# ML estimates for possibly hypothetical materials (not first-principles results)

Q: What does ML-DFT-r2SCAN give for the V_Nb× defect in Nb2OsGe2 (P4/mnc) (Nb-rich)?
A: The E_form is 1.55 eV.

Q: What does ML-r²SCAN+rVV10 give for B7H8KNO3 (P2_1/c)?
A: The me* is 3.5 m0.

Task: estimate the ML-DFT-r2SCAN result for amorphous Sn9Sb91 (remark: a learned potential made the glass).
Answer: static dielectric constant ε0 35.8

Task: estimate the ML-r²SCAN+rVV10 result for VIr3(100) (Pm-3m) with a VRh3(100) (Pm-3m) overlayer (remark: this method failed a lab check).
Answer: work of separation (WoS) 6.72 J m-2

Task: estimate the ML-r²SCAN+rVV10 result for Ti17.7Hf15.7O66.7 glass (remark: a learned potential made the glass).
Answer: Young's modulus 136 GPa

Q: What does ML-DFT-r2SCAN give for FeScGaInN4 (P21)?
A: The estimated bandgap is 1.44 eV.

Q: What does ML-DFT-HSE06 give for Cd vacancy in CdZn3Se4 (P-43m) (remark: further charges may be stable)?
A: The acceptor ionization energy (0/1−) is 0.66 eV.

Task: estimate the ML-DFT-r2SCAN result for Pt5Ga3/α-Ga2O3(0001).
Answer: specific interface energy γi 1.15 J m-2

Q: What does ML-DFT-r2SCAN give for TiMn2Pd3Ru6 (Pm-3m)?
A: The αV/3 at 300 K is 9.4 ppm/K.

Q: What does ML-r²SCAN+rVV10 give for ZnSi2PN5 (Cm) (temperature: 300)?
A: The directionally averaged lattice thermal conductivity κl at 300 K for a monoisotopic composition (Peierls–Boltzmann equation, r2SCAN) is 32.1 W/m·K.

Q: What does ML-r²SCAN+rVV10 give for CsGa4As3S2 (P-4m2)?
A: The incompressibility is 54 GPa.

Q: What does an ML model of a dielectric-dependent hybrid+SOC give for the interface of β-Al0.25In0.25Ga1.5O3 with β-Ga0.75Al1.25O3, pseudomorphic on β-Ga2O3(010) (remark: this method failed a lab check)?
A: The ΔEv (first layer relative to the second layer) is 0.07 eV.

Task: estimate the ML-r²SCAN+rVV10 result for double-layer Nb2CS2 (remark: this method failed a lab check).
Answer: reversible work of separation per unit interface area 0.384 J m-2

Q: What does ML-r²SCANh give for BaSiN2 (Pnma) (remark: without LO-TO splitting)?
A: The top zone-centre optical mode is 1024 cm-1.

Q: What does ML-HSE06+SOC give for Al0.625Ga0.375As/In0.5Al0.5As0.625Sb0.375 on AlAs0.875Sb0.125(001) (remark: this method failed a lab check)?
A: The ΔEc (second layer relative to the first layer) is -0.17 eV.

Q: What does ML-DFT-HSE06 give for Mo on Mg's site in Mg3MoN4 (Pmn21) (remark: further charges may be stable)?
A: The acceptor ionization energy (0/1−) is 3.76 eV.